Surrogate-model predictions

formula  theory  remark  work of separation [J m⁻²]
I4/mmm SnF4 (001) grown on R3m InSe (0001)  ML-r2SCAN+rVV10  -  0.15
Fm-3m Xe (100) grown on Pm-3m BaSnO3 (100)  ML-r2SCAN+rVV10  -  0.27
Fm-3m Cu (110) grown on P-31m SrSb2O6 (10-11)  ML-r2SCAN+rVV10  this method failed a lab check: work of separation  1.49
P4/mmm CoPt (001) grown on P-4m2 InGaAs2 (001) [zincblende (100)]  ML-r2SCAN+rVV10  this method failed a lab check: work of separation  3
F-43m TiPtSn (110) grown on I-42d MgGeAs2 (100)  ML-r2SCAN+rVV10  -  1.68
Im-3m Cs (100) grown on P6/mmm HfB2 (10-11)  ML-r2SCAN+rVV10  -  0.73
P4/mmm TiAl (101) grown on Pm-3m FeNi3 (100)  ML-r2SCAN+rVV10  -  5.27
Fd-3m C (110) grown on Ibam Ba2ZnBi2 (010)  ML-r2SCAN+rVV10  -  1.52
SiC (11−20) (4H type)–Fe (110) interface  ML-r2SCAN+rVV10  this method failed its lab check  3.71
BaO-terminated cubic perovskite-structured BaTiO3 (001)–La (001) interface  ML-r2SCAN+rVV10  this method failed a lab check: a work of adhesion's change between two substrates  1.04
Fm-3m Ir (100) grown on P-31m CaSb2O6 (10-11)  ML-r2SCAN+rVV10  this method failed a lab check: work of separation  2
P6_3/mmc Mg (10-11) grown on Pm-3m Fe4N (100)  ML-r2SCAN+rVV10  -  2.41
P2_1/c MoO2 (10-1) grown on P4/mmm NbIr (101)  ML-r2SCAN+rVV10  -  3.31
Fm-3m LaMg3(111) on Ccce AuSn4(010)  ML-r2SCAN+rVV10  -  2.14
Immm RbO (001) grown on Ama2 Sr2GeSe4 (010)  ML-r2SCAN+rVV10  -  0.84
Au(001) on YF3(010) (β-YF3 structure)  ML-r2SCAN+rVV10  this method failed a lab check: a work of adhesion's change between two substrates  0.39
CrB-structured YSi (010)–Ni (111) interface  ML-r2SCAN+rVV10  this method has passed no lab check, and failed one on pairs that react  3.06
P2_1/m ZrTe3 (10-1) grown on F-43m BeTe (110)  ML-r2SCAN+rVV10  this method failed a lab check: work of separation  0.41
cubic perovskite-structured KMgF3 (110)–Fe (110) interface  ML-r2SCAN+rVV10  this method failed a lab check: a work of adhesion's change between two substrates  0.7
Pm-3m NbO (100) grown on P-4m2 InGaP2 (100) [zincblende (110)]  ML-r2SCAN+rVV10  this method failed a lab check: work of separation  2.33
P4_2/mnm MoO2 (100) grown on C2/m Ta2Te3 (20-1)  ML-r2SCAN+rVV10  -  0.33
Cmcm HfSi2(001) on P4/nmm NaMgAs(001)  ML-r2SCAN+rVV10  this method failed a lab check: work of separation  0.51
Fm-3m TiN (100) grown on Pnma Ir2Si (001)  ML-r2SCAN+rVV10  -  2.35
Al-terminated 211 MAX-structured Ta2AlC (0001)–Sn (100) interface  ML-r2SCAN+rVV10  this method has passed no lab check, and failed one on pairs that react  1.82
P6_3/mmc MoSe2 (0001) grown on R-3m TlSbTe2 (0001)  ML-r2SCAN+rVV10  -  0.27
Cmcm NiB(110) on I41/amd Mo2N(001)  ML-r2SCAN+rVV10  -  3.69
C2/m CuAl (001) grown on P-3m1 BaMg2As2 (0001)  ML-r2SCAN+rVV10  this method failed a lab check: work of separation  1.58
I4_1/a BaWO4 (101) grown on Pc Ag2ZnSiO4 (010)  ML-r2SCAN+rVV10  -  0.84
Pm-3m HoRh(111) on Fm-3m Li2Te(111)  ML-r2SCAN+rVV10  this method failed a lab check: work of separation  1.48
Pm-3m Ca3BiN(100) on Fm-3m PbSe(100)  ML-r2SCAN+rVV10  -  0.94
I4_1/amd MoB (001) grown on P6_3/mmc V2AlC (10-10)  ML-r2SCAN+rVV10  -  2.61
Im-3m W (110) grown on I4/mmm OsAl2 (001)  ML-r2SCAN+rVV10  this method failed a lab check: work of separation  4.1